Machine-learning estimates, not calculations

ML-predicted r2SCAN+rVV10 run on Fm-3m Au(100) on Pm-3m ZrRh3(110) finished: ideal work of separation (W_sep) = 3.53 J m-2
ML-predicted r2SCAN+rVV10 run on hexagonal Nb2GaC(0001) grown on orthorhombic Cu2MgSiSe4(110) (remark: this method failed a lab check: work of separation) finished: ideal work of separation (W_sep) = 2.44 J m-2
ML-predicted r2SCAN+rVV10 run on tetragonal TaAs(103) grown on SiO2(100) (P41212) (remark: this method failed a lab check: work of separation) finished: ideal work of separation (W_sep) = 1.51 J m-2
ML-predicted r2SCAN+rVV10 run on I4/mmm TaNi2(112) on Im-3m Fe(100) finished: ideal work of separation (W_sep) = 4.43 J m-2